Mg5Si in R-3m, (21-34) surface by an ML model of the study of adsorption in HSE06 (starting from r²SCAN's structures) -> Ead of S using HSE06 -2.09 eV
Au₄C₅Hf₂(0001) surface in R3̄m by ML-RPBE -> E_ads(H) from RPBE 0.28 eV
CaPd₂₂Pt₈Zn(102) surface in P4/mmm by ML-RPBE -> E_ads(H) from RPBE -0.55 eV
FeNaO₄Sn(010) surface in Pmc2₁ by an ML model of the study of adsorption in HSE06+D4 (starting from r²SCAN's structures) -> ΔE_ads(OH) at the HSE06-D4 level 1.32 eV
Be₃Cs₂SeTe₃(102̄) surface in P2₁/m by an ML model of the study of adsorption in HSE06+D4 (starting from r²SCAN+rVV10's structures) -> adsorption energy of oxygen from HSE06 with the D4 dispersion correction 0.61 eV
Co₅Ge₃(0001) surface in P6₃/mcm by an ML model of the study of adsorption in HSE06+D4 (starting from r²SCAN's structures) -> adsorption energy of chlorine from HSE06 with the D4 dispersion correction -1.41 eV
Cs₂Cu₃Se₄(121) surface in Ibam by an ML model of the study of adsorption in HSE06 (starting from r²SCAN+rVV10's structures) -> Ead of O using HSE06 2.07 eV
Mo₄O₁₁(010) surface in Pc by ML-RPBE -> E_ads(H) from RPBE -0.42 eV
IrNiSnV(314̄0) surface in P3̄ by ML-RPBE -> E_ads(O) from RPBE -0.83 eV
AgBa₈Ni₂(331̄) surface in C2/m by an ML model of the study of adsorption in HSE06 (starting from r²SCAN's structures) -> CO adsorption energy (HSE06) -1.55 eV
B₂O₈Si₂V(311̄) surface in C2/m by an ML model of the study of adsorption in HSE06+D4 (starting from r²SCAN's structures) -> adsorption energy of hydrogen from HSE06 with the D4 dispersion correction 0.11 eV
Zr2SnGeB2Rh6 in I-4m2, (116) surface by an ML model of the study of adsorption in HSE06+D4 (starting from r²SCAN's structures) -> adsorption energy of chlorine from HSE06 with the D4 dispersion correction -2.13 eV
ZnMnRu6 in P-31m, (0001) surface by an ML model of the study of adsorption in HSE06 (starting from r²SCAN's structures) -> CO adsorption energy (HSE06) -1.48 eV
Ba₄IN₂(001) surface in P2/m by ML-r²SCAN -> OOH adsorption energy (r2SCAN) 1.58 eV
Na3InSe3 in P21/c, (010) surface by ML-RPBE -> ΔE_ads(OH) at the RPBE level 0.86 eV
NaBaAsSe3 in P-3, (0001) surface by ML-RPBE -> E_ads(O) from RPBE 1.58 eV